Within ML-r²SCAN, quasi-harmonic to first order, potassium aurate(III) (space group Pmmm, orthorhombic) is found to have a direction-averaged linear expansion coefficient α_L(300 K) computed with the r2SCAN functional of 19.7 10⁻⁶/K.

Within ML-DFT-PBEsol, the (11-20) surface of La3N2 (space group R-3m, rhombohedral) is found to have a specific surface energy of 0.79 J/m^2.

CsCuO8S2 (space group P21/c, monoclinic) was studied in ML-r²SCANh, where its ε_∞ equals 3.04.

rhombohedral RbYS2(10-14) grown on cubic GaAs(100), fit 2 was studied in ML-r²SCAN+rVV10 with HSE06 band edges, where its band offset VBM(RbYS2) − VBM(GaAs) equals -1.89 eV.

Within ML-r²SCAN+rVV10, C7H5ClN2O (space group P21/c, monoclinic) is found to have a formation enthalpy of -0.11 eV per atom.

Within ML-r²SCAN+rVV10, amorphous Co51Ge49 oxide (remark: a learned potential made the glass) is found to have a formation energy E_f of -1.76 eV per atom.

Within ML-hybrid DFT (HSE06), Y5Zr16N24 (space group P-3m1) is found to have an estimated band gap of 0.00 eV.

Within ML-hybrid DFT (HSE06), Be2HfO7Sm2 (space group P-421m, tetragonal) is found to have an ε_∞ of 3.67.